Predictions of a model fitted to DFT for possibly hypothetical materials.

We ran ML-DFT-r2SCAN on tetragonal ZnGa$_{2}$GeN$_{4}$ (I$\bar{4}$, no. 82) and found that its estimated band gap E$_{g}$ is 2.06 eV. We ran ML-RPBE on the trigonal La$_{4}$Hg$_{5}$Pt$_{6}$Cl$_{5}$ (01$\bar{1}$1) surface (P3m1, no. 156) and found that its RPBE adsorption energy of HCOO is -1.78 eV. When amorphous Ge31Sn10Te30Se29 is calculated with ML-r2SCAN with HSE06's shift (remark: a learned potential made the glass; this method failed a lab check), the estimated Tauc gap is 0.61 eV. We ran ML-DFT-r2SCAN on largely disordered Ca3Ba on amorphous HfSiO4 with 2 O/nm² between them (remark: a learned potential made the glass) and found that its W$_{sep}$ (unrelaxed) is 2.76 J m⁻². We ran an ML model of a dielectric-dependent hybrid with spin–orbit coupling on the K$_{0.5}$Ag$_{0.5}$SbO$_{3}$/KTa$_{0.25}$Nb$_{0.75}$O$_{3}$ heterojunction, strained to PrScO$_{3}$ (001) (remark: this method failed a lab check) and found that its E$_{v}$(K$_{0.5}$Ag$_{0.5}$SbO$_{3}$) - E$_{v}$(KTa$_{0.25}$Nb$_{0.75}$O$_{3}$) is 0.39 eV. We ran ML-DFT-r2SCAN on crystalline IrNb on amorphous Al2O3 with 4.5 O/nm² between them (remark: a learned potential made the glass) and found that its W$_{sep}$ (unrelaxed) is 2.97 J m⁻². When melt-quenched amorphous Sn–In–Al–O (16.2 at.% Sn, 15.1 at.% In, 5.5 at.% Al and 63.2 at.% O) is calculated with ML-r2SCAN+rVV10 (remark: a learned potential made the glass), the mass density (ρ) is 6.33 g/cm³. When Ti$_{3}$Cu$_{4}$ on H-terminated diamond(110) is calculated with ML-r2SCAN with HSE06 band edges (remark: this method failed a lab check), the barrier height Φ$_{Bn}$ is 4.83 eV.